| Crystal | Space group | Method | Result |
|---|---|---|---|
| SrLu2Tl2SeS8 | P3m1 | ML-r²SCAN+rVV10 | hole effective mass 1.10 m0 |
| InO4Y | P2/c, monoclinic | ML-r2SCAN meta-GGA | electronic contribution to the dielectric constant from r2SCAN 4.34 |